Within ML-r2SCAN+rVV10, Si₂₄H₂₀Br₆O₂ (P1̄, triclinic) is found to have a bulk over shear modulus of 1.85.
Within ML-r2SCAN, Sc₃Ru₄Ga (P4/mmm, tetragonal) is found to have a bulk over shear modulus of 2.46.
PtAu₆Zn (I4/mmm, tetragonal) was studied in ML-r2SCAN, where its bulk over shear modulus equals 6.28.
Ca2IrGe3 (Fmmm) was studied in ML-r2SCAN, where its bulk over shear modulus equals 2.00.
Within ML-r2SCAN+U, MnV₂O₄ (I4₁/amd, tetragonal) is found to have a bulk over shear modulus of 3.13.
Within ML-r2SCAN, Mn4Au (Immm) is found to have a bulk over shear modulus of 1.87.
Within ML-r2SCAN, Hf₅P₃ (P6₃/mcm, hexagonal) is found to have a bulk over shear modulus of 2.38.
Cu4OI2 (I-42m) was studied in ML-r2SCAN, where its bulk over shear modulus equals 3.20.